RuVB3 (Cmcm, orthorhombic), neutral vanadium vacancy, in the vanadium-rich limit / ML-r2SCAN / formation energy E_f: 2.43 eV
Be3Mg2CN2 (P6_3/mmc, hexagonal), neutral nitrogen vacancy, in the nitrogen-rich limit / ML-r2SCAN / formation energy E_f: 5.26 eV
Al2Cu2O5 (Pna21), neutral O vacancy, O-rich / ML-r2SCAN / formation energy E_f: 3.81 eV
Mg2Si3Sb (R-3m), neutral Si vacancy, Si-rich / ML-r2SCAN / formation energy E_f: 1.15 eV
Ta3GdO9 (Pnma, orthorhombic), neutral oxygen vacancy, in the oxygen-rich limit / ML-r2SCAN+U / formation energy E_f: 5.89 eV
AlZr3C (Pm-3m, cubic), neutral carbon vacancy, in the carbon-rich limit / ML-r2SCAN / formation energy E_f: 2.12 eV
Rh8Ru4VMg7 (Fddd, orthorhombic), neutral rhodium vacancy, in the rhodium-rich limit / ML-r2SCAN / formation energy E_f: 1.42 eV
SrCoO3 (C2221), neutral O vacancy, O-rich / ML-r2SCAN / formation energy E_f: 1.24 eV
ordered YSb0.5P0.5 (R-3m, rhombohedral), neutral antimony vacancy, in the antimony-rich limit / ML-r2SCAN / formation energy E_f: 2.76 eV
YNi6B2Rh11 (P6/mmm, hexagonal), neutral yttrium vacancy, in the yttrium-rich limit / ML-r2SCAN / formation energy E_f: 5.33 eV
Y3TiZn6Ni2O14 (P-1), neutral O vacancy, O-rich / ML-r2SCAN+U / formation energy E_f: 4.70 eV
CaPtIrO6 (P-31c), neutral Pt vacancy, Pt-rich / ML-r2SCAN / formation energy E_f: 5.18 eV
BPON2 (P2_1, monoclinic), neutral oxygen vacancy, in the oxygen-rich limit / ML-r2SCAN+U / formation energy E_f: 5.15 eV
YCa4SbS4 (I4/m, tetragonal), neutral sulfur vacancy, in the sulfur-rich limit / ML-r2SCAN+rVV10 / formation energy E_f: 5.22 eV
GaPtIrMg (F-43m, cubic), neutral gallium vacancy, in the gallium-rich limit / ML-r2SCAN / formation energy E_f: 1.28 eV
NbCu2TlS4 (Ama2, orthorhombic), neutral sulfur vacancy, in the sulfur-rich limit / ML-r2SCAN / formation energy E_f: 3.28 eV
ZnSi (Pnma, orthorhombic), neutral silicon vacancy, in the silicon-rich limit / ML-r2SCAN / formation energy E_f: 0.72 eV
Al3PtNa2O6 (R-3m, rhombohedral), neutral oxygen vacancy, in the oxygen-rich limit / ML-r2SCAN / formation energy E_f: 5.39 eV
NbPF10 (P-1), neutral F vacancy, F-rich / ML-r2SCAN+rVV10 / formation energy E_f: 4.54 eV
SnNa2S3 (Cc, monoclinic), neutral sulfur vacancy, in the sulfur-rich limit / ML-r2SCAN+rVV10 / formation energy E_f: 1.31 eV
W2AcTlO8 (I-4, tetragonal), neutral thallium vacancy, in the thallium-rich limit / ML-r2SCAN / formation energy E_f: 2.06 eV
Re3O8 (Pbam), neutral Re vacancy, Re-rich / ML-r2SCAN+U / formation energy E_f: 4.29 eV
GaCo5Fe2 (R-3m, rhombohedral), neutral gallium vacancy, in the gallium-rich limit / ML-r2SCAN / formation energy E_f: 2.46 eV
Au5Ag7CuZn53 (P3, trigonal), neutral zinc vacancy, in the zinc-rich limit / ML-r2SCAN / formation energy E_f: -0.10 eV
PdBaGe3 (I4mm, tetragonal), neutral barium vacancy, in the barium-rich limit / ML-r2SCAN / formation energy E_f: 3.88 eV
InSb3O6 (C2, monoclinic), neutral oxygen vacancy, in the oxygen-rich limit / ML-r2SCAN / formation energy E_f: 3.33 eV
Al3LiAs2Te2 (P-4m2, tetragonal), neutral tellurium vacancy, in the tellurium-rich limit / ML-r2SCAN+rVV10 / formation energy E_f: 3.20 eV
nickel pyrophosphate (P2_1/c, monoclinic), neutral oxygen vacancy, in the oxygen-rich limit / ML-r2SCAN+U / formation energy E_f: 4.44 eV
zinc gallate (I-4, tetragonal), neutral oxygen vacancy, in the oxygen-rich limit / ML-r2SCAN+rVV10 / formation energy E_f: 4.44 eV
Cu2In6MgTe6As3 (P-4m2, tetragonal), neutral arsenic vacancy, in the arsenic-rich limit / ML-r2SCAN / formation energy E_f: 1.82 eV
Mo2TcMg3La2N10 (P-1, triclinic), neutral nitrogen vacancy, in the nitrogen-rich limit / ML-r2SCAN / formation energy E_f: 1.52 eV
SnHfGe2O7 (C2, monoclinic), neutral oxygen vacancy, in the oxygen-rich limit / ML-r2SCAN / formation energy E_f: 3.33 eV